Properties predicted by machine learning for known or invented materials:

amorphous Sb0.39Se0.24As0.19Ge0.18
functional: ML-r2SCAN+rVV10
remark: a learned potential made the glass
ΔEf: 0.0 eV/atom

O6Pd13Zn4 [Im-3m], neutral vacancy on the palladium sublattice (V_{Pd}), μ_Pd at the Pd-rich limit
functional: ML-r2SCAN
defect formation energy: 0.5 eV

HgF2 (100)/Cu (100) interface, coincidence cell 4
functional: ML-r2SCAN+rVV10
remark: this method failed a lab check
work of separation: 2.3 J/m2

AuIn2/Si (110) interface, with Er segregation
functional: ML-r2SCAN
interfacial energy σ: 0.5 J/m2

AcInN2 [Pnma], N vacancy
functional: ML-HSE06
remark: further charges may be stable
charge-state transition level (+1/0) referenced to the VBM: 1.3 eV

BaO (100)/cubic GeTe (110) heterostructure
functional: ML-r2SCAN+rVV10 with HSE06 band edges
valence band lineup (film measured from the substrate): -1.7 eV

Sc-Mg-Ni compound Sc4Mg3Ni [P3], (0001)-oriented surface
functional: ML-r2SCAN
ΔE_ads(H2O) at the r²SCAN level: -0.9 eV

Nb5Ge4Pt2 [Cmmm]
functional: ML-r2SCAN
intrinsic resistivity at 300 K: 85 μΩ-cm

Cd8Te7Se [F-43m], lithium-for-cadmium substitution (Li_{Cd}), at the chemical potential limit most favorable to the defect
functional: ML-r2SCAN+rVV10 with HSE06 band edges
remark: further charges may be stable
formation energy with the Fermi level at midgap: 0.3 eV

SrCa5O6 [C2/m], Cl on O's site
functional: ML-r2SCAN with HSE06 band edges
remark: further charges may be stable
charge-state transition level (+1/0) referenced to the VBM: 5.2 eV

SiSb4Se8 [F-43m], neutral vacancy on the antimony sublattice (V_{Sb}), μ_Sb at the Sb-rich limit
functional: ML-r2SCAN+rVV10
defect formation energy: 1.5 eV

Ba4ZrN4 [P-1], (1-10) surface, from the bulk band edges
functional: ML-HSE06
ionization potential: 1.9 eV

calcium zinc nitride Ca2ZnN2 [I4/mmm], (110)-oriented surface, from the bulk band edges
functional: ML-HSE06
ionization potential: 4.1 eV

Y-Ni-Zn compound Y2Ni2Zn3 [C2/m]
functional: ML-r2SCAN
intraband plasma frequency: 4.1 eV

Au-Zn compound Au3Zn [Pm-3n], (221)-oriented surface
functional: ML-r2SCAN
vacuum work function: 4.8 eV

TlBiS2 (0001)/SrS (100) heterostructure
functional: ML-r2SCAN+rVV10 with HSE06 band edges
valence band lineup (film measured from the substrate): 1.2 eV